| Compound | Space group | Theory | Work function [eV] |
|---|---|---|---|
| Al₃N₅Zr₃(101̄0) | P6₃/mmc, No. 194 | ML-r²SCAN | 3.17 |